Task: estimate the ML-r2SCAN+rVV10 with HSE06 band edges result for tetragonal BaHI(001)/tetragonal LaSF(001).
Answer: valence offset (film less substrate) 0.71 eV

Q: What does ML-r2SCAN+rVV10 with HSE06 band edges give for Fm-3m MnS(100) on P63mc ZnO(10-10)?
A: The valence offset (film less substrate) is 1.56 eV.

Task: estimate the ML-r2SCAN+rVV10 with HSE06 band edges result for orthorhombic ZrO2(100)/orthorhombic MoO3(100).
Answer: valence offset (film less substrate) 1.55 eV

Q: What does ML-r2SCAN+rVV10 with HSE06 band edges give for cubic MgTe2(110)/cubic GaAs(100), fit 2?
A: The valence offset (film less substrate) is -0.43 eV.

Task: estimate the ML-r2SCAN+rVV10 with HSE06 band edges result for orthorhombic YAlO3(110)/tetragonal Ga2AsP(112) [zincblende (110)], fit 2.
Answer: valence offset (film less substrate) -3.75 eV

Task: estimate the ML-r2SCAN+rVV10 with HSE06 band edges result for tetragonal SnO(001)/rhombohedral RbLuO2(0001).
Answer: valence offset (film less substrate) 0.09 eV

Task: estimate the ML-r2SCAN+rVV10 with HSE06 band edges result for rhombohedral CdCl2(0001)/tetragonal BaSe3(101), fit 2.
Answer: valence offset (film less substrate) -3.65 eV

Q: What does ML-r2SCAN+rVV10 with HSE06 band edges give for tetragonal KN3(001)/tetragonal Ca4Bi2O(001)?
A: The valence offset (film less substrate) is -3.95 eV.

Q: What does ML-r2SCAN+rVV10 with HSE06 band edges give for Ia-3 La2O3(110) on R-3c Ga2O3(0001)?
A: The valence offset (film less substrate) is 0.65 eV.

Task: estimate the ML-r2SCAN+rVV10 with HSE06 band edges result for cubic ZnGa2O4(100)/cubic InP(111)B.
Answer: valence offset (film less substrate) -2.63 eV

Task: estimate the ML-r2SCAN+rVV10 with HSE06 band edges result for orthorhombic CoAsS(120)/cubic KBr(100).
Answer: valence offset (film less substrate) 1.41 eV

Q: What does ML-r2SCAN+rVV10 with HSE06 band edges give for cubic Cs2PtCl6(100)/TiO2(101) [I4_1/amd]?
A: The valence offset (film less substrate) is 1.68 eV.